These calculated values have been blurred a little, so none is exact.

Approximate DFT-HSE06 puts the complex binding energy (positive if bound) for neutral pair from neutral constituents for the oxygen–silicon complex (OP–SiGa) in zinc-blende gallium phosphide (#216) at about 2.08 eV.
For a ZrSeS/Mo0.5W0.5Se2 heterobilayer, approximate r²SCAN+rVV10 with HSE06 band edges gives the barrier height for electrons going from Mo0.5W0.5Se2 to ZrSeS as -1.3 eV.
The table lists the approximate DFT-r2SCAN relative energy of the most stable configuration found at 4.36 Å separation (q = +2, closest pair set to zero) for the arsenic–arsenic complex (AsSi–AsSi) in 4H-silicon carbide as about -0.06 eV.
If approximate r²SCAN+rVV10 with HSE06 band edges is used for tetragonal LaOBr(001) grown on orthorhombic RuP2(101), the resulting barrier height for holes going from LaOBr to RuP2 is -2.71 eV.
Checked the approximate DFT-r2SCAN change in the band offsets of AlN relative to GaN for Al- or Ga-site In at the AlN-on-GaN(0001) interface (0.71×10¹⁴ cm⁻²) and got -0.04 eV.
For body-centered cubic Nb(111) deposited on InSe(0001) [P6_3/mmc] (remark: this method failed a lab check: work of separation), we find the approximate r²SCAN+rVV10 work of separation to be about 2.0 J/m².
For a system consisting of a vacancy of Ca next to a vacancy of Ca in CaF2 (Fm-3m) (remark: the host may rearrange around v_Ca–v_Ca(-1); the host may rearrange around v_Ca(0)), the approximate DFT-r2SCAN complex binding energy (positive if bound) for V_{Ca}^{-} + V_{Ca}^{0} ⇌ (V_{Ca}–V_{Ca})^{-} is 1.02 eV.
With exchange and correlation described by approximate DFT-HSE06, the charge-state transition level (4+/3+) under the CBM for the hafnium–molybdenum complex (HfIn–MoIn) in bixbyite indium oxide (remark: Hf_In–Mo_In(+4) may not be converged) is 1.47 eV.
